crystal & space group & system & method & remark & result \\
\hline
In$_{x}$Ga$_{1-x}$As (x = 0.5625)/AlAs$_{1-x}$Sb$_{x}$ (x = 0.1875) heterojunction (substrate: AlAs$_{0.6875}$P$_{0.3125}$(001)) & - & - & ML-HSE06 with spin–orbit coupling & this method failed a lab check & valence band offset ΔE$_{v}$ (positive if lower in AlAs$_{0.8125}$Sb$_{0.1875}$) 0.38 eV \\
interface between Lu$_{3}$Ti and amorphous HfSiO$_{4}$, interfacial oxygen 7 nm⁻² & - & - & ML-DFT-r2SCAN & a learned potential made the glass & work per unit area to separate the interface without relaxation 2.81 J/m² \\
zinc hafnium titanium nitride (Zn$_{3}$HfTi$_{2}$N$_{6}$) & #146 & - & ML-r²SCANh & without LO-TO splitting & ω$_{max}$(Γ) 764 cm-1 \\
C1 P1 Pt2 Rb2 S8 & #16 & - & ML-DFT-HSE06 & - & optical dielectric constant 4.37 \\
yttrium tantalum vanadium oxide (Y$_{4}$Ta$_{3}$V$_{9}$O$_{36}$) & #3 & yttrium–tantalum anti-site defect pair, charge: 0 & ML-DFT-r2SCAN & - & site-exchange energy for two neighboring atoms 1.73 eV \\
intermetallic YNi$_{5}$Zn$_{7}$ & #44 & - & ML-DFT-r2SCAN & - & predicted band gap 0.00 eV \\
BaAu2F8 & I422 & (110) surface & ML-DFT-r2SCAN & - & γ$_{surf}$ 0.25 J/m² \\
magnesium mercury selenide (Mg$_{2}$HgSe$_{3}$) & #9 & neutral V$_\text{Mg}$ defect, μ_Mg at the Mg-rich limit & ML-DFT-r2SCAN & - & defect formation enthalpy ΔH$_{f}$ 4.99 eV \\